Values estimated by a neural network for known or invented materials:

According to ML-HSE06, the (012) CaInCrS4 surface (Imma) (from the bulk band edges) has an ionization energy of 6.12 eV.
At the ML-r²SCAN level, the interface between Mg2Cu and AlGaN2 (0001) shows an interface energy of 0.62 J/m².